## TeHfOx glass (Te:Hf = 50:50)
ML-r²SCAN+rVV10 results
remark: a learned potential made the glass
tensile modulus: 72 GPa

## Cu6NaO8 (Fm-3m, #225), neutral V(O) center, oxygen-rich environment
ML-r2SCAN results
energy of formation: 1.82 eV

## NaBrO2 (P2_1/c, #14)
ML-r2SCAN results
static k value: 5.92

## Zr3GaTeRuO2 (Pm-3m)
ML-r2SCAN results
ρ(300 K): 86 μΩ-cm

## PrCd(110) [Pm-3m] on top of SrO(100) [Fm-3m]
ML-r²SCAN+rVV10 results
remark: this method failed a lab check
work per unit area to separate the interface into two free surfaces: 0.84 J/m^2

## GePdGaSi2 (I-4m2)
ML-r2SCAN results
free-carrier plasma frequency: 4.95 eV

## Os(0001)–MoSi-terminated Mo3Si(001) interface
ML-r²SCAN+rVV10 results
remark: this method failed a lab check
reversible work per unit area to separate the interface into two free surfaces: 4.77 J/m^2

## ZnGeSe (R-3m, #166)
ML-r²SCAN and r²SCAN+rVV10 results
static k value: 12.3

## InAs(110) [F-43m]/AlInP2(112) [P-4m2] [zincblende (110)]
ML-r²SCAN+rVV10 with HSE06 band edges results
hole barrier from InAs into AlInP2: 0.56 eV

## TiZn3 on Si(111)
ML-r²SCAN with HSE06 band edges results
remark: this method failed a lab check
electron barrier height: 0.34 eV

## SrBa7Cd8S16 (P1), (321) surface
ML-r2SCAN results
surface energy per unit area: 0.53 J/m^2

## Ce2CO (I4_1/amd, #141)
ML-r2SCAN results
predicted electronic band gap: 0.00 eV

## AlAs(001) with a La3Sn7 overlayer
ML-r²SCAN with HSE06 band edges results
remark: this method failed a lab check
electron barrier height: 0.63 eV

## N-terminated diamond(110) with a Ru2B3 overlayer
ML-r2SCAN results
γ_int: 5.03 J/m^2

## HfLa2O5(101) (Pnma, #62)
ML-r2SCAN results
ionisation energy: 5.45 eV

## La0.58Ta0.38Si0.04O1.9 glass
ML-r²SCAN+rVV10 results
remark: a learned potential made the glass
tensile modulus: 84 GPa